- TlRaIO6 (space group P312), (21-30)-oriented surface, from the bulk band edges: ML-hybrid DFT (HSE06) VBM depth below vacuum 7.64 eV
- zinc tantalum nitride (Zn2TaN3) (space group Cmc21), (100)-oriented surface, from the bulk band edges: ML-hybrid DFT (HSE06) VBM depth below vacuum 6.28 eV
- MnSb4O12 (space group P2), (100)-oriented surface, from the bulk band edges: ML-hybrid DFT (HSE06) VBM depth below vacuum 9.52 eV
- Mg2SbN3 (space group Cmc21), (100)-oriented surface, from the bulk band edges: ML-DFT (r2SCAN) VBM depth below vacuum 5.04 eV